| compound | symmetry | case | functional | remark | result |
|---|---|---|---|---|---|
| Fm3̄m CaF₂(111) grown on Fm3̄m CoSi₂(111) | - | - | ML-r2SCAN+rVV10 | this method failed a lab check | work of separation 0.76 J/m2 |
| HgP2 | Pna21 | - | ML-DFT-r2SCAN | - | average linear thermal expansion coefficient at 300 K 8.9 ppm/K |
| BaTe (barium telluride) | Fm3̄m, no. 225 | interstitial lithium (Liᵢ), at the chemical potential limit most favorable to the defect | ML-r2SCAN+rVV10 with HSE06 band edges | further charges may be stable | formation energy with the Fermi level at midgap -0.50 eV |
| Cu₄Ga₄ZrY₇ | Cmmm, no. 65 | - | ML-DFT-r2SCAN | - | bulk modulus 76 GPa |
| V₂Cd₄O₉ | P2₁, no. 4 | vanadium self-interstitial, at the chemical potential limit most favorable to the defect | ML-r2SCAN with HSE06 band edges | further charges may be stable | formation energy with the Fermi level at midgap 0.41 eV |
| AgCdInS3 | C2221 | - | ML-DFT-HSE06 | - | predicted energy gap 1.62 eV |
| R3̄m CdCl₂(0001)/R3̄ CaPtF₆(011̄2) interface | - | - | ML-r2SCAN+rVV10 with HSE06 band edges | - | VBO (CdCl₂ − CaPtF₆) 0.25 eV |
| amorphous Ge28Te14Sb9Se25S24 | - | - | ML-r2SCAN+D3 | a learned potential made the glass | formation energy per atom -0.16 eV per atom |
| IrPaKFr₃F₁₃ | Pccm, no. 49 | - | ML-DFT-HSE06 | - | predicted energy gap 2.54 eV |
| amorphous Y55Si45 oxide | - | - | an ML model of a learned potential | - | mass density 4.03 g cm⁻³ |
| Ca₂Ta₂O₇ (calcium pyrotantalate) | Cmc2₁, no. 36 | - | ML-DFT-r2SCAN | - | static k value 49.6 |
| interface of In₀.₂₅Ga₀.₇₅As₀.₇₅Sb₀.₂₅ with Ga₀.₈₁₂₅In₀.₁₈₇₅As, coherently strained to (001)-oriented In₀.₆₂₅Ga₀.₃₇₅As | - | - | ML-HSE06 with spin–orbit coupling | this method failed a lab check | VBO (In₀.₂₅Ga₀.₇₅As₀.₇₅Sb₀.₂₅ − In₀.₁₈₇₅Ga₀.₈₁₂₅As) 0.12 eV |
| RuMo₆Pu₂Na₃O₂₄ | P1̄, no. 2 | - | ML-DFT-r2SCAN | - | me* 11.6 m0 |
| a-(SiO₂)₀.₆₈₃(La₂O₃)₀.₂₄₂(SrO)₀.₀₇₅ | - | - | ML-DFT-r2SCAN | a learned potential made the glass | formation energy per atom -3.31 eV per atom |
| KZr2O2N | P63/mmc | - | ML-DFT-r2SCAN | - | shear modulus G 85 GPa |
| a-Cu₃₃Sb₃₈Te₂₉ | - | - | ML-r2SCAN+rVV10 | a learned potential made the glass | mass density 6.27 g cm⁻³ |